Throughout this document, values are a machine-learned model's estimates of what the named functional would produce, not calculations or measurements. Some random noise has been added.

ML-HSE06 hybrid DFT E_b (neutral defects, positive means attraction) for Cr at an interstitial site complexed with S at an interstitial site in α-Ge: 1.3 eV.
With the ML-HSE06 hybrid DFT functional, the interstitial-to-cluster binding energy for an interstitial C atom attached to the dopant-decorated vacancy Al2V in Si (remark: all defects neutral) works out to about 5.7 eV.
The ML-HSE06 hybrid DFT association energy (positive means attraction) for neutral defects for Br on Si's site next to C on Si's site in diamond cubic Si (Fd-3m) is about 1.1 eV.
The ML-HSE06 hybrid DFT capture energy (drop in energy on adding one neutral interstitial to the neutral cluster) for diamond cubic Si containing a single S interstitial attached to the Bi4V cluster is about 0.1 eV.
ML-HSE06 hybrid DFT predicts the incremental binding energy (separate cluster and interstitial minus the combined complex, all neutral) for Li at an interstitial site attached to a single Mg2V defect in Si-I to be 1.0 eV.
Within the ML-HSE06 hybrid DFT approximation, the trapping energy (energy released when the neutral cluster binds one more neutral interstitial) for a single S interstitial added to a dopant-vacancy complex of composition Bi4V in diamond cubic elemental silicon (Fd-3m, cubic) takes the value 0.3 eV.
Here the association energy for neutral defects (isolated defects minus complex) for Se on Si's site next to interstitial Au in diamond cubic Si (Fd-3m) is given by ML-HSE06 hybrid DFT as 1.0 eV.
For a system consisting of Br_Ge–Zr_i in zinc blende Si0.5Ge0.5 (an ordered alloy), the ML-HSE06 hybrid DFT binding energy (positive if they attract) (between neutral defects) is about 2.2 eV.
For diamond cubic Si (Fd-3m) containing one C atom in an interstitial position attached to a complex of one vacancy and one Bi on adjoining lattice sites (remark: all defects neutral), we find the ML-HSE06 hybrid DFT interstitial-to-cluster binding energy to be 4.42 eV.
